Estimates, from a fitted model

Similarly, the ML-estimated enthalpy of formation of Np0.6Sr0.4Si3 is -0.40 eV/atom.